| compound | method | remark | electron Schottky barrier [eV] |
|---|---|---|---|
| NiSi2 (110)/ML α-In2Se3 (octahedral In down) contact | ML-r²SCAN+rVV10 with HSE06 band edges | this method failed a lab check | -0.37 |
| Ag (111)/ML WSi2N4 contact | ML-r²SCAN+rVV10 with HSE06 band edges | this method failed a lab check | 0.67 |
| monolayer InSe on Re(0001) | ML-r²SCAN+rVV10 with HSE06 band edges | this method failed a lab check | 0.68 |
| CoSi2 (110)/ML GeSe contact | ML-r²SCAN+rVV10 with HSE06 band edges | this method failed a lab check | 1.11 |
| monolayer h-BN on VSe2 | ML-r²SCAN+rVV10 with HSE06 band edges | this method failed a lab check | 3.90 |
| Ag (110)/ML PtSe2 contact | ML-r²SCAN+rVV10 with HSE06 band edges | this method failed a lab check | 0.70 |
| Ca2N/ML InSe contact | ML-r²SCAN+rVV10 with HSE06 band edges | this method failed a lab check | 0.37 |
| MoSi2 (110)/ML GaS contact | ML-r²SCAN+rVV10 with HSE06 band edges | this method failed a lab check | 0.54 |
| monolayer ZrNCl on Ag(111) | ML-r²SCAN+rVV10 with HSE06 band edges | this method failed a lab check | 0.12 |
| Pt3Sn (111)/ML PbI2 contact | ML-r²SCAN+rVV10 with HSE06 band edges | this method failed a lab check | 0.56 |
| Mg (0001)/ML Bi2Te3 contact | ML-r²SCAN+rVV10 with HSE06 band edges | this method failed a lab check | -0.89 |
| monolayer MoSSe (S side down) on Ni(100) | ML-r²SCAN+rVV10 with HSE06 band edges | this method failed a lab check | 0.68 |
| monolayer BiOCl on PtTe | ML-r²SCAN+rVV10 with HSE06 band edges | this method failed a lab check | 0.15 |
| TiS2/ML ZrSe2 contact | ML-r²SCAN+rVV10 with HSE06 band edges | this method failed a lab check | 0.88 |
| Ca2N/ML PdSe2 contact | ML-r²SCAN+rVV10 with HSE06 band edges | this method failed a lab check | 0.94 |
| WC (100)/ML WSSe (S side down) contact | ML-r²SCAN+rVV10 with HSE06 band edges | this method failed a lab check | 0.35 |